Surrogate-model predictions

[ML-r2SCAN+rVV10 with HSE06 band edges] RuAl(110)/BiOCl monolayer (remark: this method failed a lab check): n-SBH = -0.3 eV
[ML-r2SCAN+rVV10 with HSE06 band edges] Rh(100)/PtSe₂ monolayer (remark: this method failed a lab check): n-SBH = 1.1 eV